Properties predicted by machine learning (not simulated directly):

Q: What does ML-r²SCAN give for LaNi2Al5 [Immm]?
A: The R_min at the reflectivity dip is 50 %.